Predictions of a model fitted to DFT for possibly hypothetical materials (not calculations).

ML-DFT (r2SCAN) predicts that MgLa2Ge2 [#12] has a Young's modulus of 97 GPa.
ML-DFT (r2SCAN) predicts that Cu2GeSi [I4/mmm] has a Young's modulus of 80 GPa.
ML-DFT (PBEsol) predicts that SnHfCa [#139] has a Young's modulus of 83 GPa.
ML-DFT (r2SCAN) gives Sn2AgNb3 [#12] a Young's modulus of 134 GPa.